# Values estimated by a neural network for possibly hypothetical materials (not calculations)

a-Pb0.8Si0.2O2 on a 4H-SiC substrate | ML-r2SCAN with hybrid band edges (remark: a learned potential made the glass; this method failed a lab check) | conduction band offset (barrier for electrons): -0.41 eV